Approximate values from a learned model for materials that may not exist

ML-r2SCAN meta-GGA predicts that Ra₂CuGaO₃S (space group P4/nmm) (remark: without LO-TO splitting) has a maximum zone-center phonon frequency (no LO-TO splitting) of 550 cm-1.
ML-r2SCAN meta-GGA gives Zn and W on each other's sites in ZnWO4 (space group P2/c) (charge: 0) an E_f (close antisite pair) of 3.92 eV.